Estimates from a network trained on simulations for known or invented materials (not simulated directly)

Pd3Al5 (space group P6_3/mcm) by ML-r2SCAN meta-GGA -> bulk resistivity at room temperature 13.1 micro-ohm cm
CsC6O3NH4 (space group P21/c) by ML-r2SCAN meta-GGA -> valence-band hole effective mass 10.0 m0
perovskite lanthanum hafnium oxynitride, (110)-oriented surface, from the bulk band edges by ML-HSE06 hybrid DFT -> ionisation energy 4.51 eV
Cs6Cl5 (space group C2/m) by ML-HSE06 hybrid DFT -> estimated VBM–CBM gap 0.00 eV
ML HfSe2 supported on Ti(10-11) by ML-r2SCAN+rVV10 with HSE06 band edges (remark: this method failed a lab check) -> electron injection barrier 0.30 eV
Ti9S3I4Cl8 (space group P3), (10-10)-oriented surface by ML-DFT (PBEsol) -> WF 4.14 eV
Ca3SiO (space group Imma), Sb(Si) by ML-DD-RSH-CAM (remark: further charges may be stable) -> (1+/0) CTL above the VBM 0.58 eV
Ru6Mo3Nb2Zr3 (space group P2), Zr and Ru on each other's sites, charge: 0 by ML-r2SCAN meta-GGA -> antisite pair formation energy (nearby sites) 1.05 eV
amorphous As6Si7Se68S19 by ML-r2SCAN+D3 (remark: a learned potential made the glass) -> per-atom formation energy -0.04 eV/atom
ZrSi on AlGaN2(10-10) by ML-r2SCAN meta-GGA -> interfacial energy 1.11 J/m^2
CoIn2–SiGe(001) interface by ML-r2SCAN with HSE06 band edges (remark: this method failed a lab check) -> electron injection barrier 0.73 eV
amorphous (SiO2)0.756(MgO)0.207(Al2O3)0.036 by ML-r2SCAN meta-GGA (remark: a learned potential made the glass) -> static relative permittivity 5.12
CuSi2O5 (space group P-1) by ML-r2SCAN+U -> electron effective mass 26.0 m0
Sc3NTe2 (space group R-3m) by ML-DFT (PBEsol) -> ΔHf -1.36 eV/atom
amorphous Ge22Te31S47 (at.%) by ML-r2SCAN+rVV10 (remark: a learned potential made the glass) -> energy of formation ΔEf -0.14 eV/atom
CuMn2Hf2La (space group P4mm) by ML-r2SCAN meta-GGA -> shear modulus 40.0 GPa